Approximate values from a learned model for materials that may not exist

When NaSrGaF6 (#19) is calculated with ML-r2SCAN meta-GGA, the electron effective mass is 0.59 m_e.